# Values estimated by a neural network for materials that may not exist

We ran ML-r2SCAN with HSE06 band edges on Ni3Sn4 on AlGaN2(000-1) (remark: this method failed a lab check) and found that its electron barrier is 2.3 eV.
We ran ML-r2SCAN with HSE06 band edges on Si(111) covered by AuCu3, with interfacial Sn (remark: this method failed a lab check) and found that its electron barrier is 0.6 eV.
When ErSb on Si(110) is calculated with ML-r2SCAN with HSE06 band edges (remark: this method failed a lab check; 4f levels left out), the electron barrier is 0.6 eV.
When Cd2SeTe(001) covered by ZrZn2 is calculated with ML-r2SCAN with HSE06 band edges (remark: this method failed a lab check), the electron barrier is 0.0 eV.
We ran ML-r2SCAN with HSE06 band edges on ZnSe(110) covered by ScGe (remark: this method failed a lab check) and found that its electron barrier is 0.5 eV.
We ran ML-r2SCAN with HSE06 band edges on AlGaN2(10-10) covered by IrSn2 (remark: this method failed a lab check) and found that its electron barrier is 2.2 eV.
We ran ML-r2SCAN with HSE06 band edges on Si(111) covered by Mo2B (remark: this method failed a lab check) and found that its electron barrier is 0.5 eV.
We ran ML-r2SCAN with HSE06 band edges on Ga2AsSb(110) covered by TaCr2 (remark: this method failed a lab check) and found that its electron barrier is 0.1 eV.
We ran ML-r2SCAN with HSE06 band edges on ErSb on 4H-SiC(0001) (remark: this method failed a lab check; 4f levels left out) and found that its electron barrier is 1.5 eV.
We ran ML-r2SCAN with HSE06 band edges on 6H-SiC(000-1) covered by Ti3Cu4 (remark: this method failed a lab check) and found that its electron barrier is 0.9 eV.
When Lu5Si3 on Si(001), with segregated Cl is calculated with ML-r2SCAN with HSE06 band edges (remark: this method failed a lab check), the electron barrier is 0.2 eV.
We ran ML-r2SCAN with HSE06 band edges on diamond(100) covered by V2AlC (remark: this method failed a lab check) and found that its electron barrier is 3.9 eV.
When Ge(100) covered by RuO2 is calculated with ML-r2SCAN with HSE06 band edges (remark: this method failed a lab check), the electron barrier is 0.5 eV.
We ran ML-r2SCAN with HSE06 band edges on TiOs on GaP(110) (remark: this method failed a lab check) and found that its electron barrier is 1.0 eV.
We ran ML-r2SCAN with HSE06 band edges on Si(100) covered by Mn3GaC (remark: this method failed a lab check) and found that its electron barrier is 0.4 eV.
We ran ML-r2SCAN with HSE06 band edges on AlN(000-1) covered by ScNiSi (remark: this method failed a lab check) and found that its electron barrier is 2.1 eV.
When Si(100) covered by TiIr3 is calculated with ML-r2SCAN with HSE06 band edges (remark: this method failed a lab check), the electron barrier is 0.6 eV.
We ran ML-r2SCAN with HSE06 band edges on AlGaSb2(110) covered by Zr2Pd (remark: this method failed a lab check) and found that its electron barrier is 0.3 eV.
We ran ML-r2SCAN with HSE06 band edges on CdSe(000-1) covered by ZrNi2Si2 (remark: this method failed a lab check) and found that its electron barrier is 0.2 eV.
We ran ML-r2SCAN with HSE06 band edges on SiGe(110) covered by Ti3Au (remark: this method failed a lab check) and found that its electron barrier is 0.6 eV.
We ran ML-r2SCAN with HSE06 band edges on BeTe(001) covered by PdSi (remark: this method failed a lab check) and found that its electron barrier is 1.8 eV.
We ran ML-r2SCAN with HSE06 band edges on Si(110) covered by NbNi3, with interfacial Zn (remark: this method failed a lab check) and found that its electron barrier is 0.5 eV.
When AlGaN2(000-1) covered by Co2Si is calculated with ML-r2SCAN with HSE06 band edges (remark: this method failed a lab check), the electron barrier is 1.9 eV.
When H-terminated diamond(111) covered by HfNi2Si2 is calculated with ML-r2SCAN with HSE06 band edges (remark: this method failed a lab check), the electron barrier is 4.8 eV.
We ran ML-r2SCAN with HSE06 band edges on CdTe(001) covered by Zr3Au (remark: this method failed a lab check) and found that its electron barrier is 0.3 eV.
When 6H-SiC(0001) covered by V is calculated with ML-r2SCAN with HSE06 band edges (remark: this method failed a lab check), the electron barrier is 0.8 eV.
When PdCu3 on GaAs(001) is calculated with ML-r2SCAN with HSE06 band edges (remark: this method failed a lab check), the electron barrier is 0.7 eV.
We ran ML-r2SCAN with HSE06 band edges on Ge(100) covered by LaSe (remark: this method failed a lab check) and found that its electron barrier is 0.6 eV.
When AlN(10-10) covered by Nb3Os is calculated with ML-r2SCAN with HSE06 band edges (remark: this method failed a lab check), the electron barrier is 2.6 eV.
We ran ML-r2SCAN with HSE06 band edges on β-Ga2O3(100) covered by YCu2 (remark: this method failed a lab check) and found that its electron barrier is 0.1 eV.
When BP(001) covered by Mo3Os is calculated with ML-r2SCAN with HSE06 band edges (remark: this method failed a lab check), the electron barrier is 1.2 eV.
We ran ML-r2SCAN with HSE06 band edges on GaN(000-1) covered by Gd3Si5 (remark: this method failed a lab check; 4f levels left out) and found that its electron barrier is 0.3 eV.